# Learned estimates of DFT results for known or invented materials (not simulated directly)

With ML-r²SCAN+rVV10, we obtain for Ag2TeS2 (space group C2/m) a ħω_p (intraband, unscreened) of 2.53 eV.

With ML-r²SCAN, we obtain for Mn3Ga (space group P4mm) a ħω_p (intraband, unscreened) of 3.27 eV.

Calculations on Th3Zr5N2 (space group Ibam) with ML-r²SCAN yield a ħω_p (intraband, unscreened) of 2.84 eV.

Calculations on Mg4AgO (space group C2/m) with ML-r²SCAN yield a ħω_p (intraband, unscreened) of 5.60 eV.

Calculations on Ca5Si5Ni3Pd2 (space group Pnma) with ML-r²SCAN yield a ħω_p (intraband, unscreened) of 2.86 eV.

Calculations on La8FeGa2 (space group C2/m) with ML-r²SCAN yield a ħω_p (intraband, unscreened) of 2.06 eV.

With ML-r²SCAN, we obtain for Ti2BNiPt2Zr2 (space group P-4m2) a ħω_p (intraband, unscreened) of 3.26 eV.

Calculations on BaRh3Ga2 (space group P6/mmm) with ML-r²SCAN yield a ħω_p (intraband, unscreened) of 4.92 eV.